Task: estimate the ML-DD-RSH-CAM result for a $\mathrm{O_{i}}$ center in Cd$_{2}$(SeO$_{4}$)(OH)$_{2}$ (#15) (remark: further charges may be stable).
Answer: (0/+1) CTL above the VBM 2.82 eV

Task: estimate the ML-r2SCAN+rVV10 result for the (10$\bar{1}$0) CdGaAsO surface (#186).
Answer: E$_{vac}$ − E$_{VBM}$ 5.13 eV

Task: estimate the ML-HSE06 + spin-orbit coupling result for Hg0.0625Zn0.5Cd0.4375Se/ZnS0.125Se0.875 on Ge(110) (remark: this method failed a lab check).
Answer: conduction-band offset (second layer minus the first layer) 0.48 eV

Q: What does ML-r²SCAN give for BeTe (001) contacted by NbCr$_{2}$?
A: The interface energy is 1.20 J/m².

Q: What does ML-r²SCAN give for WMnP (#62)?
A: The plasma energy ħω_p is 2.60 eV.

Q: What does ML-r²SCAN give for the (02$\bar{2}$1) Rb$_{3}$SrBr$_{6}$ surface (#148)?
A: The E$_{vac}$ − E$_{VBM}$ is 5.90 eV.

Task: estimate the ML-r²SCAN result for a single Ag ↔ Mg site swap in LuMg$_{7}$Ag$_{7}$F$_{24}$ (#143) (charge: 0).
Answer: formation energy of a pair of neighbouring anti-site defects 0.85 eV

Task: estimate the ML-r²SCAN result for Rb$_{2}$Cd (#136).
Answer: estimated E$_{gap}$ 0.00 eV

Q: What does ML-r2SCAN+rVV10 give for Zr (0001)/MoN-terminated MoN (11$\bar{2}$0) (remark: this method failed a lab check)?
A: The work of separation W$_{sep}$ is 4.74 J/m².

Task: estimate the ML-r2SCAN+rVV10 result for non-crystalline tantalum tungsten titanium oxide (W/(Ta+W+Ti) = 0.15, Ti/(Ta+W+Ti) = 0.12) (remark: a learned potential made the glass).
Answer: Young modulus 80 GPa

Q: What does ML-r²SCAN give for crystalline MoPd on ZrO$_{2}$ (remark: a learned potential made the glass)?
A: The unrelaxed W$_{ad}$ is 2.40 J/m².

Q: What does ML-r2SCAN+rVV10 with HSE06 band edges give for chalcopyrite AgAlTe$_{2}$ (101) covered by monoclinic ScAl$_{3}$N$_{4}$ (010) [wurtzite (11-20)]?
A: The valence-band offset (film minus the substrate) is -1.65 eV.